Estimated by a model fitted to DFT

formula	space group	case	functional	remark	result
monoclinic gallium sesquioxide	-	As_Ga-Hf_Ga	ML-HSE06	shallow levels aren't counted	(+3/+1) level relative to the valence band maximum 2.49 eV
zinc-blende ZnS	F-43m	Mg on Zn's site next to Si on S's site	surrogate HSE06	-	pairing energy (positive = bound) for (Mg_Zn-Si_S)[-1] formed from Mg_Zn[0] + Si_S[-1] 0.1 eV
rutile tin(IV) oxide	-	Fe_Sn-Te_O	ML-predicted HSE06	shallow levels aren't counted	(+2/0) level's depth below the conduction band minimum 1.45 eV
hexagonal La2O3	P-3m1	K on La's site next to interstitial Ni	surrogate HSE06	shallow levels aren't counted	(0/-1) level relative to the valence band maximum 2.55 eV
hafnium zirconate (HfZrO4)	Pc, No. 7	F_O-O_Zr, ordered arrangement of the alloy atoms	ML-predicted HSE06	-	pairing energy (positive = bound) for EF = Ev + Eg/2 0.74 eV
hexagonal gallium mononitride	-	As_N-Lu_Ga	ML-predicted HSE06	shallow levels aren't counted	(+1/0) level relative to the valence band maximum 0.61 eV
3C-carborundum	-	C-vacancy-assisted migration of C-site Ca, q = +2	estimated r2SCAN	-	migration barrier 5.35 eV
CuAu-I ordered InGaAs2	-	K_Ga-Sn_In, ordered arrangement of the alloy atoms	ML-estimated HSE06	shallow levels aren't counted	(+1/0) level relative to the valence band maximum 0.11 eV
sinoite (disilicon dinitride oxide)	-	Be_Si-Hf_Si	ML-HSE06	-	pairing energy (positive = bound) for (Be_Si-Hf_Si)[-1] formed from Be_Si[-1] + Hf_Si[0] 0.5 eV
α-quartz silicon(IV) oxide	-	Be_Si-Sc_Si	estimated HSE06	-	pairing energy (positive = bound) for (Be_Si-Sc_Si)[+1] formed from Be_Si[+1] + Sc_Si[0] 2.07 eV
zinc-blende aluminium arsenide	-	Ga_Al-Co_i	estimated HSE06	-	pairing energy (positive = bound) for neutral pair from neutral constituents 0.05 eV
cubic diindium trioxide	-	Cl_O-S_O	ML-predicted HSE06	shallow levels aren't counted	(+3/+1) level relative to the valence band maximum 1.3 eV
boron nitride (BN)	F-43m, No. 216	Li_B-Si_B	ML-predicted HSE06	shallow levels aren't counted	(+1/0) level relative to the valence band maximum 0.49 eV
2H-tungsten(IV) sulfide	P63/mmc, No. 194	F_S-Na_i	ML-HSE06	shallow levels aren't counted	(+2/+1) level relative to the valence band maximum 0.18 eV
wurtzite aluminium nitride	P63mc, No. 186	Be_Al-Sc_Al	ML-HSE06	shallow levels aren't counted	(0/-1) level relative to the valence band maximum 1.04 eV
red copper oxide (Cu2O)	Pn-3m, No. 224	Br_O-La_Cu	ML-estimated HSE06	shallow levels aren't counted	(+3/+1) level's depth below the conduction band minimum 1.83 eV